Machine-learning estimates, not calculations

Q: What does surrogate r2SCAN+rVV10 give for I4/mmm Y2BiO2(001) on Fm-3m Co2FeAl(110)?
A: The work of separation is 2.89 J/m².

Task: estimate the surrogate r2SCAN+rVV10 result for PbFCl-type NdSF(001) on top of tetragonal SrTiN$_{2}$(001).
Answer: work of separation 1.05 J/m²

Task: estimate the surrogate r2SCAN+rVV10 result for orthorhombic Sr$_{2}$Si(100) on top of rhombohedral B(01$\bar{1}$2).
Answer: work of separation 2.34 J/m²

Task: estimate the surrogate r2SCAN+rVV10 result for hexagonal MoC(11$\bar{2}$0) on top of orthorhombic Ni$_{3}$B(010).
Answer: work of separation 4.63 J/m²